{"compound": "Si40C31H29 glass (2.373 g/cm3)", "method": "ML-r2SCAN+rVV10", "remark": "a learned potential made the glass", "ΔEf [eV atom⁻¹]": 0.07}
{"compound": "As14C22Se53S11 glass (at.%)", "method": "ML-r2SCAN+rVV10", "remark": "a learned potential made the glass", "density (d) [g/cc]": 3.72}
{"compound": "tetragonal Sr6NiFe2WO14", "space_group": "P4/n", "system": "neutral O-site vacancy, O-rich", "method": "ML-r2SCAN+U", "defect formation energy [eV]": 0.90}
{"compound": "tetragonal Ca4PbS5", "space_group": "I4/m", "method": "ML-r2SCAN+rVV10", "B0 [GPa]": 63}